Estimated by a model fitted to DFT

We ran ML-HSE06 on N on O's site next to interstitial Ni in monoclinic ZrO2 (P21/c) (remark: shallow levels aren't counted) and found that its acceptor level (0/-1) above E<sub>v</sub> is 3.5 eV. We ran estimated HSE06 on a sulfur–scandium defect pair (SO–ScAl) in sapphire (aluminum oxide) (remark: shallow levels aren't counted) and found that its transition level (0/-2) above E<sub>v</sub> is 7.67 eV. We ran estimated HSE06 on a ruthenium–lithium defect pair (Ru<sub>Si</sub>–Li<sub>i</sub>) in diamond cubic silicon (Fd-3m, No. 227) (remark: shallow levels aren't counted) and found that its acceptor level (0/-1) above E<sub>v</sub> is 1.12 eV. When an aluminum–vacancy defect pair (AlHf–VHf) in monoclinic hafnia (P2<sub>1</sub>/c, No. 14) is calculated with surrogate HSE06 (remark: shallow levels aren't counted), the acceptor level (0/-1) above E<sub>v</sub> is 1.23 eV. We ran estimated HSE06 on a vacancy of O next to interstitial Na in alpha-quartz SiO2 (P3221) (remark: shallow levels aren't counted) and found that its donor level (+1/0) above E<sub>v</sub> is 6.03 eV. When a sulfur–yttrium defect pair (SN–YAl) in wurtzite aluminum nitride (P6<sub>3</sub>mc, No. 186) is calculated with ML-predicted HSE06 (remark: shallow levels aren't counted), the acceptor level (0/-1) above E<sub>v</sub> is 5.6 eV. When a lanthanum–tellurium defect pair (LaSi–TeN) in beta-silicon nitride is calculated with surrogate HSE06 (remark: shallow levels aren't counted), the transition level (0/-2) above E<sub>v</sub> is 5.12 eV. We ran ML-HSE06 on a boron–copper defect pair (BGa–CuGa) in wurtzite gallium nitride (P6<sub>3</sub>mc, No. 186) (remark: shallow levels aren't counted) and found that its donor level (+1/0) above E<sub>v</sub> is 0.12 eV.